Machine-learning estimates, not calculations

Migration of interstitial titanium in Cu2O in Pn-3m (cuprite, charge +1) was studied in ML-predicted HSE06, where its energy barrier for diffusion (excluding formation) equals 0.62 eV. Within ML-estimated r2SCAN, migration of interstitial C in Si2N2O in Cmc21 (orthorhombic, charge +2) is found to have a long-range migration barrier of 1.42 eV. The I_O–V_O complex carrying total charge +1 in wurtzite BeO was studied in surrogate r2SCAN, where its migration enthalpy equals 5.15 eV. Within surrogate r2SCAN, the interstitial C atom [-2] in β-Si3N4 is found to have a migration barrier of 1.01 eV. Within surrogate r2SCAN, C migration by the interstitial mechanism in Al2O3 in C2/m (θ-phase, charge +2) is found to have an activation energy for migration of 1.28 eV. Migration of interstitial Pd in HfO2 in P21/c (monoclinic, charge +2) was studied in surrogate r2SCAN, where its activation energy for migration equals 3.66 eV. Within ML-r2SCAN, C_int^+4 in CdTe (zinc-blende) is found to have a migration enthalpy of 1.25 eV. The +1 state of N in interstitial configuration in hafnon, HfSiO4 was studied in estimated r2SCAN, where its rate-limiting migration barrier equals 1.87 eV. Within estimated HSE06, mobile interstitial Ag in charge state +2 in zircon, ZrSiO4 is found to have a rate-limiting migration barrier of 0.28 eV. Interstitial vanadium diffusion in ordered zinc-blende SiGe in #216 (+3 charge state) was studied in surrogate DFT (r2SCAN), where its migration barrier equals 1.26 eV. Nb_In bound to a nearest-neighbour In vacancy [-1] in In2O3 (bixbyite) was studied in ML-HSE06, where its migration barrier equals 3.14 eV. Within estimated r2SCAN, O-site S with an adjacent O vacancy with charge 0 in LiTaO3 (rhombohedral) is found to have an activation energy for migration of 3.33 eV. Within surrogate HSE06, the +2 state of the interstitial Pd atom in BAs in F-43m (zinc-blende) is found to have a diffusion barrier of 1.84 eV. Within ML-estimated r2SCAN, Ba on the Ti site paired with a Ti vacancy in charge state -6 in TiO2 in P42/mnm (rutile) is found to have a hopping barrier for long-range diffusion of 2.26 eV. Palladium migration by the interstitial mechanism in Si in Fd-3m (diamond-cubic, charge +2) was studied in ML-r2SCAN, where its migration barrier equals 0.66 eV. Within ML-estimated HSE06, Mo on interstitial sites carrying total charge +2 in SrTiO3 in I4/mcm (tetragonal) is found to have a migration energy of 1.78 eV. Within surrogate r2SCAN, chlorine hopping via vacancies in InP in F-43m (zinc-blende, on P's site, paired with a vacancy of P, charge -1) is found to have a migration barrier of 2.21 eV. Zr atom at an interstitial site with charge +4 in ZnS in F-43m (zinc-blende) was studied in ML-estimated r2SCAN, where its activation energy for migration equals 1.82 eV. Within ML-estimated r2SCAN, the interstitial Sb atom, q = -1 in tetragonal ZrO2 is found to have an energy barrier for diffusion (excluding formation) of 0.95 eV. P migration by the vacancy mechanism in TaC in Fm-3m (rock-salt, on Ta's site, paired with a vacancy of Ta) was studied in ML-estimated r2SCAN, where its migration barrier equals 4.75 eV. Interstitially diffusing Fe with charge 0 in Sc2O3 in Ia-3 (bixbyite) was studied in ML-predicted r2SCAN, where its migration barrier equals 0.73 eV. Interstitial Cr [+4] in SnO2 in P42/mnm (rutile) was studied in estimated r2SCAN, where its migration enthalpy equals 1.44 eV. Within estimated r2SCAN, vacancy-mediated I_N (V_N partner), q = +1 in BN in P63/mmc (hexagonal) is found to have a migration enthalpy of 5.67 eV. Within estimated HSE06, Te_Ge with a neighbouring V_Ge [+2] in germanium is found to have a long-range migration barrier of 1.31 eV. Within surrogate HSE06, interstitially diffusing Be in charge state +2 in C (diamond-cubic) is found to have a diffusion barrier of 1.29 eV. Within ML-HSE06, F in interstitial configuration, q = +1 in In0.5Ga0.5As, with In and Ga in alternate (001) planes (the real alloy is mostly random) is found to have a migration barrier of 1.41 eV. Within ML-predicted HSE06, Co on interstitial sites, q = +2 in SiC (3C) is found to have a rate-limiting migration barrier of 2.52 eV. Interstitial W diffusion in SnO in P4/nmm (tetragonal, charge +1) was studied in surrogate HSE06, where its activation energy for migration equals 1.34 eV. Within estimated r2SCAN, interstitial W diffusion in Y3Al5O12 in Ia-3d (garnet, charge +2) is found to have an activation energy for migration of 1.33 eV. Within ML-estimated r2SCAN, Sb migration by the interstitial mechanism in LaAlO3 in R-3c (rhombohedral, charge -1) is found to have an energy barrier for diffusion (excluding formation) of 0.98 eV. Within ML-estimated HSE06, the interstitial Ar atom, q = 0 in InGaZnO4 (ordered crystalline) is found to have a migration energy of 0.85 eV. Within surrogate HSE06, diffusing Zr interstitials in charge state 0 in WSe2 in P63/mmc (bulk 2H) is found to have a kinetic barrier to long-range diffusion of 1.68 eV.